A fitted model's guesses for real and hypothetical materials.

melt-quenched amorphous Sn$_{29}$Ge$_{34}$As$_{10}$Te$_{27}$ (at.%) by ML-r²SCAN+rVV10 (remark: a learned potential made the glass) => Young's modulus 38.6 GPa